Calculated results with some random noise added

* 4H-SiC (space group P63mc), P on C's site next to interstitial H: approximate DFT-HSE06 binding energy E_b (isolated defects minus complex) for (P_C–H_i)⁰ formed from P_C⁺¹ + H_i⁻¹ 0.69 eV
* diamond cubic Si (space group Fd-3m), Bi_Si-C_i associate: approximate DFT-HSE06 binding energy E_b (isolated defects minus complex) for p-type limit, E_F = E_v 0.16 eV
* θ-Al2O3, Hf_Al-N_O associate: approximate DFT-HSE06 binding energy E_b (isolated defects minus complex) for (Hf_Al–N_O)⁰ formed from Hf_Al⁺¹ + N_O⁻¹ 1.03 eV
* zinc-blende GaSb, Be_Ga-Zn_Ga associate: approximate DFT-HSE06 binding energy E_b (isolated defects minus complex) for neutral defects -0.25 eV
* β-Ga2O3 (space group C2/m), Si on Ga's site next to a vacancy of O: approximate DFT-HSE06 binding energy E_b (isolated defects minus complex) for (Si_Ga–Vac_O)⁺¹ formed from Si_Ga⁺¹ + Vac_O⁰ -0.88 eV
* zinc-blende GaAs (space group F-43m), Mg on Ga's site next to Si on As's site: approximate DFT-HSE06 binding energy E_b (isolated defects minus complex) for (Mg_Ga–Si_As)⁰ formed from Mg_Ga⁻¹ + Si_As⁻¹ + 2 h⁺ -0.12 eV
* beta-N4Si3 (space group P6_3/m), Al_Si-Hf_Si associate: approximate DFT-HSE06 binding energy E_b (isolated defects minus complex) for (Al_Si–Hf_Si)⁻¹ formed from Al_Si⁻¹ + Hf_Si⁰ 0.06 eV
* monoclinic HfO2 (space group P2_1/c), Sn_Hf-Y_Hf associate: approximate DFT-HSE06 binding energy E_b (isolated defects minus complex) for neutral defects 0.44 eV
* GaInO4Zn (space group P2/m), N_O-N_O associate, alloy in an ordered configuration: approximate DFT-HSE06 (remark: the host may rearrange around N_O(+2)) binding energy E_b (isolated defects minus complex) for (N_O–N_O)⁺² formed from N_O⁰ + N_O⁺² 2.7 eV
* bixbyite In2O3 (space group Ia-3), C on O's site next to N on O's site: approximate DFT-HSE06 (remark: C_O–N_O(+5) may not be converged; the host may rearrange around C_O(+4)) binding energy E_b (isolated defects minus complex) for (C_O–N_O)⁺⁵ formed from C_O⁺⁴ + N_O⁺¹ 3.19 eV